Estimated by a model fitted to DFT

Calculations on S on O's site next to interstitial vanadium (V, which isn't a vacancy) in α-quartz SiO2 (P3221) with ML-estimated HSE06 yield a binding energy (positive if they attract) (S_O(0) + vanadium_i(+2) → S_O–vanadium_i(+2)) of 0.31 eV.

With ML-estimated HSE06, we obtain for a vanadium interstitial defect neighboring a Bi substitutional on Si in zincblende Si0.5Ge0.5 (ordered alloy) a binding energy (positive if they attract) (Fermi level at the valence band's top) of -0.32 eV.

Calculations on the K-Y pair (K_i–Y_Al) in wurtzite aluminum nitride (P6_3mc) with ML-predicted HSE06 yield a binding energy (positive if they attract) (Y_Al(0) + K_i(+1) → Y_Al–K_i(+1)) of 0.17 eV.

With ML-HSE06, we obtain for the Mn-F pair (Mn_i–F_O) in monoclinic zirconia (P2_1/c) a binding energy (positive if they attract) (Fermi level at the conduction band's bottom) of 0.3 eV.

Calculations on the Sc-Zn pair (Sc_i–Zn_Sc) in cubic scandium oxide with surrogate HSE06 yield a binding energy (positive if they attract) (Fermi level at mid-gap) of 1.97 eV.

With estimated HSE06, we obtain for Te on As's site next to interstitial Ni in zinc-blende GaAs (F-43m) a binding energy (positive if they attract) (Te_As(+1) + Ni_i(0) → Te_As–Ni_i(+1)) of 0.05 eV.

With surrogate HSE06, we obtain for the Be-Ta pair (Be_i–Ta_Be) in wurtzite beryllium oxide (P6_3mc) a binding energy (positive if they attract) (Fermi level at mid-gap) of -0.86 eV.

With ML-estimated HSE06, we obtain for the Hf-As pair (Hf_Al–As_Al) in theta-alumina a binding energy (positive if they attract) (As_Al(-1) + Hf_Al(0) → As_Al–Hf_Al(-1)) of 1.64 eV.

Calculations on the Ni-vacancy pair (Ni_i–Vac_Si) in diamond cubic silicon (Fd-3m) with ML-predicted HSE06 yield a binding energy (positive if they attract) (v_Si(-2) + Ni_i(0) → v_Si–Ni_i(-2)) of 1.5 eV.

Calculations on the Sc-Li pair (Sc_Hf–Li_Hf) in monoclinic hafnium oxide with surrogate HSE06 yield a binding energy (positive if they attract) (Li_Hf(+1) + Sc_Hf(-1) → Li_Hf–Sc_Hf(0)) of 0.74 eV.

With estimated HSE06, we obtain for the Na-Sc pair (Na_i–Sc_Si) in hafnon (hafnium silicate) a binding energy (positive if they attract) (Sc_Si(0) + Na_i(+1) → Sc_Si–Na_i(+1)) of 0.41 eV.

Calculations on P on Ge's site next to Ti on Ge's site in rutile GeO2 (P42/mnm) with surrogate HSE06 yield a binding energy (positive if they attract) (P_Ge(+1) + Ti_Ge(0) → P_Ge–Ti_Ge(+1)) of 0.17 eV.

Calculations on the Sr-S pair (Sr_W–S_Se) in 2H-tungsten diselenide (P6_3/mmc) with ML-predicted HSE06 yield a binding energy (positive if they attract) (between neutral defects) of 0.59 eV.

Calculations on the Zn-Mn pair (Zn_i–Mn_Zn) in wurtzite zinc oxide with surrogate HSE06 yield a binding energy (positive if they attract) (Mn_Zn(0) + Zn_i(+2) + e⁻ → Mn_Zn–Zn_i(+1)) of 1.11 eV.

Calculations on O on N's site next to P on Ga's site in wurtzite GaN (P63mc) with surrogate HSE06 yield a binding energy (positive if they attract) (between neutral defects) of 0.97 eV.

Calculations on the Be-Hf pair (Be_i–Hf_Ga) in beta-gallium oxide with ML-HSE06 yield a binding energy (positive if they attract) (Hf_Ga(+1) + Be_i(+2) → Hf_Ga–Be_i(+3)) of -0.78 eV.

Calculations on the Na-Ba pair (Na_Sn–Ba_Sn) in rutile tin dioxide with ML-HSE06 yield a binding energy (positive if they attract) (Ba_Sn(-1) + Na_Sn(-1) → Ba_Sn–Na_Sn(-2)) of 1.53 eV.

Calculations on the Be-Na pair (Be_i–Na_Al) in rhombohedral perovskite lanthanum aluminate with ML-HSE06 yield a binding energy (positive if they attract) (between neutral defects) of 8.76 eV.

With surrogate HSE06, we obtain for the vacancy-Sn pair (Vac_Te–Sn_Zn) in ZnTe (zinc telluride) (F-43m) a binding energy (positive if they attract) (between neutral defects) of 0.9 eV.

With ML-predicted HSE06, we obtain for the Ge-Ga pair (Ge_Ca–Ga_Ca) in cubic calcium fluoride a binding energy (positive if they attract) (between neutral defects) of 0.88 eV.

Calculations on the In-Be pair (In_i–Be_Zn) in InGaZnO4 (IGZO) (P2/m) (ordered alloy) with estimated HSE06 yield a binding energy (positive if they attract) (Be_Zn(0) + In_i(+3) → Be_Zn–In_i(+3)) of 1.42 eV.

With ML-estimated HSE06, we obtain for the Ti-La pair (Ti_Zr–La_Zr) in ordered Hf0.5Zr0.5O2 (Pc) (ordered alloy) a binding energy (positive if they attract) (La_Zr(0) + Ti_Zr(0) → La_Zr–Ti_Zr(0)) of 0.35 eV.

With ML-HSE06, we obtain for the Cu-Mg pair (Cu_i–Mg_C) in 4H-silicon carbide (P6_3mc) a binding energy (positive if they attract) (between neutral defects) of 2.84 eV.

With ML-HSE06, we obtain for Ga on As's site next to interstitial Na in zinc-blende AlAs (F-43m) a binding energy (positive if they attract) (Ga_As(0) + Na_i(+1) → Ga_As–Na_i(+1)) of 0.29 eV.

With ML-HSE06, we obtain for I on P's site next to S on P's site in zinc-blende InP (F-43m) a binding energy (positive if they attract) (between neutral defects) of 0.03 eV.

With surrogate HSE06, we obtain for the Zn-Zn pair (Zn_Ge–Zn_Ge) in diamond-cubic germanium a binding energy (positive if they attract) (Zn_Ge(-2) + Zn_Ge(-2) + h⁺ → Zn_Ge–Zn_Ge(-3)) of -0.75 eV.

With estimated HSE06, we obtain for the Li-F pair (Li_i–F_i) in bixbyite indium oxide (Ia-3) a binding energy (positive if they attract) (between neutral defects) of 2.32 eV.

With ML-HSE06, we obtain for the Zn-Te pair (Zn_Ti–Te_O) in rutile titanium dioxide a binding energy (positive if they attract) (Te_O(+6) + Zn_Ti(0) → Te_O–Zn_Ti(+6)) of 1.56 eV.

With estimated HSE06, we obtain for the Ta-Ca pair (Ta_Sr–Ca_Sr) in tetragonal strontium titanate a binding energy (positive if they attract) (between neutral defects) of -0.09 eV.

With surrogate HSE06, we obtain for the Cl-Ca pair (Cl_i–Ca_Zn) in zincblende zinc selenide (F-43m) a binding energy (positive if they attract) (Ca_Zn(0) + Cl_i(+1) → Ca_Zn–Cl_i(+1)) of 0.35 eV.